Estimated by a model fitted to DFT

Nb5Si3(100) (I4/mcm) grown on V3Sb(110) (Pm-3n) was studied in ML-r2SCAN+rVV10, where its work per unit area to separate the interface into two free surfaces equals 5.1 J m-2.

Zn(0001) on TaSi2(0001) (C40 structure) was studied in ML-r2SCAN+rVV10 (remark: this method has passed no lab check, and failed one on pairs that react), where its reversible work per unit area to separate the interface into two free surfaces equals 2.2 J m-2.

Within ML-r2SCAN+rVV10, LiZn(111) (Fd-3m) grown on IrSi(011) (Pnma) is found to have a work per unit area to separate the interface into two free surfaces of 2.3 J m-2.

YbHg(111) (Pm-3m) grown on RbCaF3(110) (Pm-3m) was studied in ML-r2SCAN+rVV10 (remark: this method failed a lab check: work of separation), where its work per unit area to separate the interface into two free surfaces equals 0.9 J m-2.

Within ML-r2SCAN+rVV10, XeF3(11-1) (P2_1/c) grown on PbSe(100) (Fm-3m) is found to have a work per unit area to separate the interface into two free surfaces of 1.5 J m-2.

NiO(100) (Fm-3m) grown on Rh2S3(100) (Pbcn) was studied in ML-r2SCAN+rVV10, where its work per unit area to separate the interface into two free surfaces equals 0.9 J m-2.

K2PdCl4(100) (P4/mmm) grown on Sm2O2S(0001) (P-3m1) was studied in ML-r2SCAN+rVV10, where its work per unit area to separate the interface into two free surfaces equals 0.2 J m-2.

InI(010) (Cmcm) grown on NaBiO3(0001) (R-3) was studied in ML-r2SCAN+rVV10, where its work per unit area to separate the interface into two free surfaces equals 0.5 J m-2.

Within ML-r2SCAN+rVV10, KTaO3(110) (Pm-3m) grown on LiBr(100) (Fm-3m) is found to have a work per unit area to separate the interface into two free surfaces of 0.5 J m-2.

R-3m RbSmO2(10-11) on Fd-3m Si(111) was studied in ML-r2SCAN+rVV10, where its work per unit area to separate the interface into two free surfaces equals 1 J m-2.

C2/m TaAs2(20-1) on P21/m HfTe3(001) was studied in ML-r2SCAN+rVV10, where its work per unit area to separate the interface into two free surfaces equals 0.4 J m-2.

Within ML-r2SCAN+rVV10, ScGe2(010) (Cmcm) grown on LiBr(110) (Fm-3m) (remark: this method failed a lab check: work of separation) is found to have a work per unit area to separate the interface into two free surfaces of 0.6 J m-2.

LaMg(110) (Pm-3m) grown on BeTe(110) (F-43m) was studied in ML-r2SCAN+rVV10 (remark: this method failed a lab check: work of separation), where its work per unit area to separate the interface into two free surfaces equals 1.3 J m-2.

Ba2NF(01-12) (R-3m) grown on As2Te3(100) (C2/m) was studied in ML-r2SCAN+rVV10, where its work per unit area to separate the interface into two free surfaces equals 0.8 J m-2.

Na2S(110) (Fm-3m) grown on BaZnOS(110) (Cmcm) was studied in ML-r2SCAN+rVV10, where its work per unit area to separate the interface into two free surfaces equals 1 J m-2.

Co2MnSi(110) (Fm-3m) grown on Bi2TeO5(100) (Aem2) was studied in ML-r2SCAN+rVV10 (remark: this method failed a lab check: work of separation), where its work per unit area to separate the interface into two free surfaces equals 1.2 J m-2.

Within ML-r2SCAN+rVV10, I4/mmm ZrAl3(001) on Im-3m V(110) is found to have a work per unit area to separate the interface into two free surfaces of 4 J m-2.

Within ML-r2SCAN+rVV10, Cd(10-11) (P6_3/mmc) grown on Al(110) (Fm-3m) is found to have a work per unit area to separate the interface into two free surfaces of 1.4 J m-2.

NaF(100) (Fm-3m) grown on Cu2CdSnTe4(001) (I-42m) was studied in ML-r2SCAN+rVV10, where its work per unit area to separate the interface into two free surfaces equals 0.3 J m-2.

Within ML-r2SCAN+rVV10, P63/mmc Cd(0001) on P6/mmm CoSn(0001) is found to have a work per unit area to separate the interface into two free surfaces of 2.1 J m-2.

Within ML-r2SCAN+rVV10, VN(100) (Fm-3m) grown on ScTe(10-11) (P6_3/mmc) is found to have a work per unit area to separate the interface into two free surfaces of 1.4 J m-2.

Within ML-r2SCAN+rVV10, Rh2P(110) (Fm-3m) grown on In(110) (I4/mmm) is found to have a work per unit area to separate the interface into two free surfaces of 2.5 J m-2.

Pm-3n Nb3Te(100) on P-3m1 Ta2C(0001) was studied in ML-r2SCAN+rVV10, where its work per unit area to separate the interface into two free surfaces equals 4 J m-2.

Within ML-r2SCAN+rVV10, YNi2(111) (Fd-3m) grown on AuSn4(001) (Ccce) is found to have a work per unit area to separate the interface into two free surfaces of 2.9 J m-2.

Within ML-r2SCAN+rVV10, Pt(111) on a MoB(112) (α-MoB structure) substrate (remark: this method has passed no lab check, and failed one on pairs that react) is found to have a reversible work per unit area to separate the interface into two free surfaces of 4.3 J m-2.

Within ML-r2SCAN+rVV10, ZrPtGe(101) (Pnma) grown on Al(100) (Fm-3m) is found to have a work per unit area to separate the interface into two free surfaces of 3 J m-2.

MgCu2(100) (Fd-3m) grown on Pd3Sn(100) (Pm-3m) was studied in ML-r2SCAN+rVV10, where its work per unit area to separate the interface into two free surfaces equals 3.3 J m-2.

Ni2In3(01-11) (P-3m1) grown on Li(100) (Im-3m) was studied in ML-r2SCAN+rVV10, where its work per unit area to separate the interface into two free surfaces equals 1.8 J m-2.

I4/mmm WSi2(001) on Pa-3 PtP2(100) was studied in ML-r2SCAN+rVV10 (remark: this method failed a lab check: work of separation), where its work per unit area to separate the interface into two free surfaces equals 2.4 J m-2.

ZrGe(010) (Pnma) grown on Rh(100) (Fm-3m) was studied in ML-r2SCAN+rVV10, where its work per unit area to separate the interface into two free surfaces equals 4.4 J m-2.

Within ML-r2SCAN+rVV10, Hf(0001) on a LaAlO3(10−14) (rhombohedral perovskite structure) substrate (remark: this method failed a lab check: a work of adhesion's change between two substrates) is found to have a reversible work per unit area to separate the interface into two free surfaces of 2.4 J m-2.

V(110) on a Si-terminated Mo3Si(110) (A15 structure) substrate was studied in ML-r2SCAN+rVV10 (remark: this method has passed no lab check, and failed one on pairs that react), where its reversible work per unit area to separate the interface into two free surfaces equals 4.8 J m-2.